K3AgTe2 (Ibam), K vacancy, in the growth that favours it most
functional: ML-r2SCAN with HSE06 band edges
remark: further charges may be stable
defect formation energy E^f for a mid-gap Fermi level: 0.41 eV

AcOAt (P4/nmm)
functional: ML-r2SCAN and PBEsol+U
ε_∞: 5.06

Bi2AuCa4 (R-3m, no. 166)
functional: ML-PBEsol
ρ(300 K): 77 micro-ohm cm

Y solute in hcp Co at 750 K
functional: ML-r²SCAN
ΔG_seg (bulk → GB): -1.36 eV